Machine-learning estimates for known or invented materials (not simulated directly)

RbLi2SbSe4 (space group P3221), neutral Se vacancy, Se-rich by ML-r²SCAN => formation energy 0.90 eV
monoclinic TiCoNa2O4 (space group Pc), neutral O vacancy (VO), μ_O at the O-rich limit by ML-r²SCAN+U => formation energy 5.79 eV